* LaScNb<sub>10</sub>CrFe [P2/m]: ML-r2SCAN plasma energy 3.0 eV
* Ta<sub>10</sub>Ti<sub>3</sub>Nb<sub>5</sub>Te<sub>12</sub>C<sub>6</sub> [P1]: ML-r2SCAN plasma energy 1.8 eV
* LaNi [Cmcm]: ML-r2SCAN plasma energy 4.6 eV
* Ba<sub>4</sub>SnP [C2/c]: ML-r2SCAN plasma energy 1.1 eV
* HfMo<sub>5</sub>N<sub>5</sub> [C2/m]: ML-r²SCAN, from the Fermi surface direction-averaged plasma frequency 3.6 eV
* Ta<sub>3</sub>CoN [Cmcm]: ML-r²SCAN, from the Fermi surface direction-averaged plasma frequency 2.8 eV
* La5Sn3GeS7 [P4mm]: ML-r2SCAN plasma energy 4.0 eV
* MoTiAl<sub>2</sub> [P4mm]: ML-r2SCAN plasma energy 3.4 eV